- Sn3BiSb6P2 (P2/m): ML-DFT-r2SCAN shear modulus 25.6 GPa
- Sr₂MnCoAgSe₃O₁₁ (No. 2): ML-r²SCAN+U shear modulus 24.9 GPa
- Gd₃Pd₂Sr₃ (No. 189): ML-DFT-r2SCAN shear modulus 14.4 GPa
- TaVCu₄Si₄ (No. 164): ML-DFT-r2SCAN shear modulus 75 GPa
- As2S3 (P21/m): ML-r²SCAN+D4 shear modulus 12.7 GPa
- CaAu₄In₆ (No. 121): ML-DFT-r2SCAN shear modulus 20.6 GPa
- Cu2Ni3Se8 (R-3m): ML-DFT-r2SCAN shear modulus 27.5 GPa
- La₂In₂₇Bi₂₆O₃ (No. 69): ML-r²SCAN+rVV10 shear modulus 14.2 GPa
- Pd₅Zn₃ (No. 139): ML-DFT-r2SCAN shear modulus 54 GPa
- PtAuSn₂ (No. 187): ML-DFT-r2SCAN shear modulus 34.1 GPa
- Zn₅Ga₂₂Ni₇O₆ (No. 146): ML-r²SCAN+rVV10 shear modulus 50 GPa
- MgZrZn₇Pd₆ (No. 6): ML-DFT-r2SCAN shear modulus 39.3 GPa